Values estimated by a neural network for real and hypothetical materials (not calculations).

At the ML-r²SCAN level, AgHf3Se5 [P1] shows a predicted energy gap of 0.00 eV.